ML estimates for possibly hypothetical materials:

O8 Sr1 V2 Zn2 (#70) by ML-r2SCAN + SOC -> conduction spin splitting 0.0 meV
intermetallic Y2CoV4 (#72), (010) facet by ML-r2SCAN meta-GGA -> tensile surface stress averaged over directions 1.19 N/m
Na4ReOsF13 (C2/c) by ML-r2SCAN meta-GGA -> electron mass (along c) 20.9 m_e
V(110) on B-ended AlB2(10−14) (aluminium diboride structure) by ML-r2SCAN+rVV10 (remark: this method failed a lab check) -> work of adhesion (at most twice the metal's surface energy) 4.69 J/m²